Neural-network predictions for possibly hypothetical materials (not calculations)

ML-r2SCAN+rVV10 gives iridium ditelluride/1L hafnium disulfide a work per unit area to rigidly separate the interface of 0.26 J m⁻². ML-r2SCAN+rVV10 predicts that nickel monoaluminide (110)/1L α-In2Se3 (octahedral indium down) has a work per unit area to rigidly separate the interface of 2.31 J m⁻². ML-r2SCAN+rVV10 predicts that monolayer ZrS3 on As(01-12) has a work per unit area to rigidly separate the interface of 0.35 J m⁻². ML-r2SCAN+rVV10 predicts that monolayer SnS2 on RhTe2 has a work per unit area to rigidly separate the interface of 0.26 J m⁻². ML-r2SCAN+rVV10 predicts that PdBi2/1L molybdenum ditelluride has a work per unit area to rigidly separate the interface of 0.35 J m⁻². ML-r2SCAN+rVV10 gives silver(110)/1L tin diselenide a work per unit area to rigidly separate the interface of 1.09 J m⁻². ML-r2SCAN+rVV10 gives tantalum(110)/1L zirconium disulfide a work per unit area to rigidly separate the interface of 3.12 J m⁻². ML-r2SCAN+rVV10 gives osmium(10-10)/1L zirconium nitride chloride a work per unit area to rigidly separate the interface of 0.46 J m⁻². ML-r2SCAN+rVV10 predicts that hafnium(0001)/1L h-BN has a work per unit area to rigidly separate the interface of 1.55 J m⁻². ML-r2SCAN+rVV10 gives zirconium silicon telluride/1L zirconium disulfide a work per unit area to rigidly separate the interface of 0.26 J m⁻². ML-r2SCAN+rVV10 predicts that tantalum(111)/1L gallium selenide has a work per unit area to rigidly separate the interface of 5.28 J m⁻². ML-r2SCAN+rVV10 gives cobalt disilicide (111)/1L tin monoxide a work per unit area to rigidly separate the interface of 1.21 J m⁻². ML-r2SCAN+rVV10 gives monolayer h-BN on Mo(110) a work per unit area to rigidly separate the interface of 1.35 J m⁻². ML-r2SCAN+rVV10 gives monolayer BiOCl on PtTe a work per unit area to rigidly separate the interface of 0.23 J m⁻². ML-r2SCAN+rVV10 predicts that nickel(111)/1L tin disulfide has a work per unit area to rigidly separate the interface of 2.83 J m⁻². ML-r2SCAN+rVV10 predicts that antimony(0001)/1L WSSe (Se side down) has a work per unit area to rigidly separate the interface of 0.25 J m⁻².